## AsN2H (P212121)
ML-r2SCAN results
effective mass of the hole polaron: 2.48 mₑ